compound & symmetry & case & method & remark & result \\
\hline
film of Rh(001) on B-terminated Ta$_{2}$B(001) & - & - & ML-r2SCAN+rVV10 & this method failed a lab check & interface separation energy 5.72 J/m2 \\
SrLa2Al & P4/mmm & - & ML-DFT (r2SCAN) & - & shear elastic modulus 17.3 GPa \\
PdGaAlO$_{5}$ & Pnnm & (100)-oriented surface, from the bulk band edges & ML-hybrid DFT (HSE06) & - & ionisation energy 8.39 eV \\
ScYTe$_{3}$ & Cm & $\mathrm{Te_{Y}}$ center & ML-hybrid DFT (HSE06) & further charges may be stable & transition level ε(0/-) measured from the VBM 0.38 eV \\
junction between LaGaO$_{3}$ and KTa$_{x}$Nb$_{1-x}$O$_{3}$ (x = 0.5) grown on BiScO$_{3}$(001) & - & - & an ML model of a dielectric-dependent hybrid with spin–orbit coupling & this method failed a lab check & conduction band offset E$_{c}$(KTa$_{0.5}$Nb$_{0.5}$O$_{3}$) − E$_{c}$(LaGaO$_{3}$) -2.08 eV \\
glassy Ge–Sb–Te–Se (18 at.% Ge, 18 at.% Sb, 53 at.% Te and 11 at.% Se) & - & - & an ML model of a learned potential & - & ρ$_{mass}$ 5.48 g/cm³ \\
Ag$_{2}$Zr$_{4}$O$_{9}$ & C2/m & - & ML-DFT (r2SCAN) & - & high-frequency dielectric constant 4.39 \\
AgBi$_{2}$InS$_{5}$ & Cmc2$_{1}$ & $\mathrm{Ba_{In}}$ center, in the growth that favours it most & ML-r2SCAN with HSE06 band edges & further charges may be stable & formation energy (E$_{F}$ = E$_{g}$/2) 1.29 eV \\
SnTaV$_{3}$O$_{12}$ & R3c & - & ML-hybrid DFT (HSE06) & - & estimated VBM–CBM gap 4.22 eV \\
junction between β-AlIn$_{x}$Ga$_{1-x}$O$_{3}$ (x = 0.25) and β-(Al$_{x}$Ga$_{1-x}$)$_{2}$O$_{3}$ (x = 0.75) grown on β-Al$_{0.5}$Ga$_{1.5}$O$_{3}$($\bar{2}$01) & - & - & an ML model of a dielectric-dependent hybrid with spin–orbit coupling & this method failed a lab check & valence band offset E$_{v}$(β-AlIn$_{0.25}$Ga$_{0.75}$O$_{3}$) − E$_{v}$(β-Al$_{1.5}$Ga$_{0.5}$O$_{3}$) 0.39 eV \\
glassy Si–Te–S (58 at.% Si, 21 at.% Te and 21 at.% S) & - & - & ML-r2SCAN+rVV10 & a learned potential made the glass & ΔE$_{form}$ -0.09 eV per atom \\
Ga3AsSSe2 & Cm & - & ML-DFT (r2SCAN) & - & high-frequency dielectric constant ε$_{∞}$ (r2SCAN) 7.54 \\
4H-SiC with an a-Mg$_{0.5}$Zr$_{0.5}$O$_{1.71}$N$_{0.19}$ overlayer & - & - & ML-r2SCAN with hybrid band edges & a learned potential made the glass; this method failed a lab check & conduction band offset (Mg$_{0.5}$Zr$_{0.5}$O$_{1.71}$N$_{0.19}$ minus 4H-SiC) 0.39 eV \\
glassy Si–Se–S (28 at.% Si, 33 at.% Se and 39 at.% S) & - & - & ML-r2SCAN+D3 & a learned potential made the glass & estimated band gap (tail states excluded) 2.64 eV \\
t-ZrO$_{2}$(100)/monoclinic V$_{2}$O$_{5}$(001) junction & - & - & ML-r2SCAN+rVV10 with HSE06 band edges & - & valence band offset E$_{v}$(ZrO$_{2}$) − E$_{v}$(V$_{2}$O$_{5}$) 1.75 eV \\
glassy titanium zirconium oxide (Zr/(Ti+Zr) = 0.33) & - & - & ML-r2SCAN+rVV10 & a learned potential made the glass & elastic modulus 130 GPa \\